Learned estimates of DFT results for known or invented materials (not calculations).

ML-r²SCAN run on CaBAsO5 in C2/c, (001) surface finished: E_vac − E_VBM = 6.55 eV
ML-r2SCAN+rVV10 run on Y2Po3 in Immm, (011) surface finished: E_vac − E_VBM = 5.22 eV
ML-r2SCAN+rVV10 run on PO(AsO4) in P21/c, (010) surface finished: E_vac − E_VBM = 9.41 eV
ML-r²SCAN run on BiInSe3 (001) in Pnma finished: E_vac − E_VBM = 5.91 eV
ML-r²SCAN run on beryllium titanate (10-14) in R-3c finished: E_vac − E_VBM = 7.48 eV
ML-r²SCAN run on Cs2Te2 (010) in Pbam finished: E_vac − E_VBM = 2.84 eV
ML-r²SCAN run on SiHSF (20-1) in Pm finished: E_vac − E_VBM = 7.24 eV
ML-r²SCAN run on Ag2Pb2Ge2O7 (0001) in P-3 finished: E_vac − E_VBM = 5.24 eV
ML-r2SCAN+rVV10 run on MgAlNOF6 (211) in Ima2 finished: E_vac − E_VBM = 8.11 eV
ML-r²SCAN run on ZnPdF4 (100) in I4/mcm finished: E_vac − E_VBM = 7.06 eV
ML-r2SCAN+U run on LiAuO4 (110) in P2_1/c finished: E_vac − E_VBM = 7.00 eV
ML-r2SCAN+rVV10 run on Cs2GeBi2S9 (213) in I4/mmm finished: E_vac − E_VBM = 4.74 eV
ML-r²SCAN run on NaLaSe2 (10-14) in R-3m finished: E_vac − E_VBM = 5.12 eV
ML-r²SCAN run on Zn4OSe3 (01-18) in R-3m finished: E_vac − E_VBM = 5.64 eV
ML-r²SCAN run on Th3HfO8 (100) in Pm-3m finished: E_vac − E_VBM = 5.69 eV
ML-r²SCAN run on CaAl2S4 in Cccm, (011) surface finished: E_vac − E_VBM = 6.96 eV